# Predictions of a model fitted to DFT for possibly hypothetical materials (not calculations)

With ML-r²SCAN+U, we obtain for BaPb2O2Te (P21/m) (at 300 K) a phonon thermal conductivity of the isotopically pure crystal of 1.2 W/(m·K).
Calculations on HgGa4P4Se (R3m) (at 300 K) with ML-r²SCAN yield a phonon thermal conductivity of the isotopically pure crystal of 5 W/(m·K).
Calculations on MgSiAs2 (P-4m2) (at 300 K) with ML-r²SCAN yield a phonon thermal conductivity of the isotopically pure crystal of 30 W/(m·K).
Calculations on CaSnCrO6 (P-31c) (at 300 K) with ML-r²SCAN yield a phonon thermal conductivity of the isotopically pure crystal of 4 W/(m·K).